Output of a DFT surrogate for possibly hypothetical materials (not first-principles results).

triclinic Rb$_2$CdMo$_2$O$_8$·2H$_2$O [P$\bar{1}$]; ML-r2SCAN; bulk modulus: 31.6 GPa
triclinic Sc$_3$Al$_4$InP$_2$O$_{17}$ [P1]; ML-r2SCAN; bulk modulus: 186 GPa
YCoB2O6 [P1]; ML-r2SCAN+U; bulk modulus: 169 GPa
rhombohedral Th$_2$CN [R$\bar{3}$m]; ML-r2SCAN; bulk modulus: 163 GPa